amorphous Mo77Ti18N5
functional: ML-r²SCAN
remark: a learned potential made the glass
formation energy: 0.14 eV/atom

a-Al0.59Si0.23Sc0.18O0.646N0.646
functional: ML-r2SCAN+rVV10
remark: a learned potential made the glass
formation energy: -2.27 eV/atom

amorphous 84ZnO-16GeO2 (mol%)
functional: ML-r2SCAN+rVV10
remark: a learned potential made the glass
formation energy: -1.60 eV/atom

amorphous Ta50Ni50 alloy
functional: ML-r²SCAN
remark: a learned potential made the glass
formation energy: -0.07 eV/atom

amorphous Al alloy (3.044 g/cm3)
functional: ML-r2SCAN+rVV10
remark: a learned potential made the glass
formation energy: 0.15 eV/atom

amorphous Zn86N14 oxynitride with 22% N
functional: ML-r2SCAN+rVV10
remark: a learned potential made the glass
formation energy: -1.22 eV/atom

amorphous Si55Ti23Al22 oxide
functional: ML-r2SCAN+rVV10
remark: a learned potential made the glass
formation energy: -3.06 eV/atom

amorphous Fe53Zn28Co7Si12
functional: ML-r²SCAN
remark: a learned potential made the glass
formation energy: 0.03 eV/atom

a-B65C32H3 (2.314 g/cm3)
functional: ML-r2SCAN+rVV10
remark: a learned potential made the glass
formation energy: 0.31 eV/atom

amorphous Cu43Ti26Si18Nb13 alloy
functional: ML-r²SCAN
remark: a learned potential made the glass
formation energy: -0.18 eV/atom

amorphous Zr68Co32
functional: ML-r²SCAN
remark: a learned potential made the glass
formation energy: -0.05 eV/atom

amorphous 57SnO2-24GeO2-19MgO (mol%)
functional: ML-r2SCAN+rVV10
remark: a learned potential made the glass
formation energy: -1.91 eV/atom